Neural-network predictions for possibly hypothetical materials:

Sc(0001)/ZrS$_3$ monolayer contact by ML-r²SCAN+rVV10 with HSE06 band edges (remark: this method failed a lab check) => E$_c$ − E$_F$ at the interface -0.1 eV